# ML estimates for real and hypothetical materials (not first-principles results)

formula & space group & theory & result \\
\hline
K$_{2}$MgZnN$_{2}$F$_{12}$ & #225 & ML-r2SCAN0 & electronic part of the relative permittivity (ε$_{el}$) 1.9 \\
SrMg$_{3}$Ti$_{4}$O$_{12}$ (strontium magnesium titanium oxide) & #107 & ML-HSE06, on the structure from r2SCANh & optical dielectric constant ε$_{∞}$ calculated with HSE06 4.6 \\
C$_{18}$H$_{30}$O$_{2}$ & #2 & ML-DFT (r2SCAN) & electronic part of the relative permittivity (ε$_{el}$) 2.6 \\
Ba$_{23}$SnMo$_{8}$O$_{48}$ (barium tin molybdenum oxide) & #1 & ML-DFT (r2SCAN) & electronic part of the relative permittivity (ε$_{el}$) 4.3 \\
Rb$_{3}$CaThPa$_{3}$N$_{8}$ & #3 & ML-DFT (r2SCAN) & high-frequency dielectric constant ε$_{∞}$ (r2SCAN) 6.1 \\
LaYAuGaO$_{6}$ & #1 & ML-DFT (r2SCAN) & high-frequency dielectric constant ε$_{∞}$ (r2SCAN) 5.2 \\
ZnGa$_{2}$SnN$_{4}$ (zinc gallium tin nitride) & #31 & ML-hybrid DFT (HSE06) & electronic part of the relative permittivity (ε$_{el}$) 5.7 \\
LaScNi$_{2}$Mo$_{4}$O$_{12}$ & #162 & ML-r2SCANh & electronic part of the relative permittivity (ε$_{el}$) 6.4 \\
LiErF$_{4}$ (lithium erbium fluoride) & #141 & ML-DFT (r2SCAN) & high-frequency dielectric constant ε$_{∞}$ (r2SCAN) 2.2 \\
Ag$_{2}$SO$_{4}$ & #70 & ML-DFT (r2SCAN) & electronic part of the relative permittivity (ε$_{el}$) 3.4 \\
Pb$_{2}$TiSiN$_{4}$ & #82 & ML-DFT (r2SCAN) & high-frequency dielectric constant ε$_{∞}$ (r2SCAN) 9 \\
Sr$_{3}$HfAs$_{2}$O$_{9}$ & #5 & ML-hybrid DFT (HSE06) & electronic part of the relative permittivity (ε$_{el}$) 3.7 \\
stannite Cu$_{2}$CdGeTe$_{4}$ & - & ML-HSEsol & electronic part of the relative permittivity (ε$_{el}$) 11 \\
SmAlO$_{3}$ (samarium aluminum oxide) & #62 & ML-DFT (r2SCAN) & high-frequency dielectric constant ε$_{∞}$ (r2SCAN) 4.1 \\
CoAl$_{3}$O$_{6}$ (cobalt aluminum oxide) & #155 & ML-DFT (r2SCAN) & high-frequency dielectric constant ε$_{∞}$ (r2SCAN) 4.3 \\
Rb$_{4}$B$_{9}$Se$_{9}$ & #2 & ML-hybrid DFT (HSE06) & electronic part of the relative permittivity (ε$_{el}$) 3.7 \\